To the reader: each result here is what a machine-learned model estimates the named functional would give, not a calculation or measurement. Some random noise has been added.

For a system consisting of Se on the Si sublattice at the interface that Si(110) forms with V3Si (A15) (remark: an idealized interface), the estimated r²SCAN segregation energy (final minus initial energy as the dopant leaves the semiconductor interior for the best interface site) is about -1.5 eV.
Based on estimated HSE06, the complex binding energy for neutral pair from neutral constituents (positive means attraction) for Hf on Si's site next to W on Si's site in zinc-blende SiGe (F-43m, an ordered alloy) is estimated at about 0.71 eV.
Evaluating the interfacial work of separation (both surfaces relaxed, impurity retained by the one that binds it more strongly) for the RuAl(110)/Mg-terminated cubic perovskite-type KMgF3(001) interface after the addition of a sheet density of 1.1e15 Zr atoms per cm² (remark: not checked against measurements) with estimated r²SCAN gives 0.6 J/m².
For the energy of segregation (dopant at the optimal interface site minus dopant in the semiconductor) for the ScSi (CrB type)/Si(111) interface with a single Zr interstitial (remark: an idealized interface), the estimated r²SCAN value is -1.5 eV.
The short answer is that the estimated r2SCAN+rVV10 relaxed separation work (lower of the values for leaving the impurity on the film or on the substrate) for Ag(001) on Ta-terminated 211 MAX-type Ta2AlC(0001) with 10.2 atoms/nm² of B between them (remark: this method has passed no lab check, and failed one on pairs that react) is 2.6 J/m².
Within the estimated r²SCAN approximation, the relaxed interfacial work of separation for the Zn(0001)-on-ζ-Fe2N-type W2C(101) interface carrying 7.1e14 O atoms per square centimetre (remark: not checked against measurements) takes the value 0.7 J/m².
The value we adopt for the estimated HSE06 binding energy (positive if they attract) (between neutral defects) of the complex formed by a Mg-for-Hf substitution and a Li-for-Hf substitution in monoclinic hafnium oxide (P21/c, #14) is about 0.03 eV.
The value we adopt for the estimated HSE06 interstitial trapping energy of an interstitial O atom bound to the vacancy-dopant cluster Mg3V in diamond cubic silicon (remark: all defects neutral) is about 3.30 eV.
Checked the estimated r²SCAN energy of segregation (dopant at the optimal interface site minus dopant in the semiconductor) for substitutional Bi at the buried interface of ErSi-covered Si(110) (remark: an idealized interface) and got -0.98 eV.
Applied to the vacancy–hafnium complex (V(In)–Hf(i)) in CuAu-type In0.5Ga0.5As (alloy in an ordered configuration), estimated HSE06 gives the complex binding energy (neutral defects, positive = bound) as about 3.8 eV.
The table lists the estimated HSE06 binding energy (positive means attraction) for neutral pair from neutral constituents for a defect pair of Ru substituting for Ge and Se substituting for Ge in zincblende Si0.5Ge0.5 (ordered alloy phase) as 1.67 eV.
With exchange and correlation described by estimated HSE06, the binding energy (positive if they attract) (between neutral defects) for a substitutional Na atom neighboring a substitutional Cd atom in diamond-cubic Ge (Fd3̄m, No. 227) is 1.1 eV.
According to estimated r2SCAN+rVV10, the relaxed separation work for RuAl(110) on rock salt-type VC(110) with 8.3 atoms/nm² of B between them (remark: this method has passed no lab check, and failed one on pairs that react) equals 3.76 J/m².
Estimated HSE06 puts the pair binding energy for neutral pair from neutral constituents (energy cost of separating the pair) for an Ag substitutional on Sc paired with a Pt substitutional on Sc in cubic scandium oxide (Ia-3) at 0.70 eV.
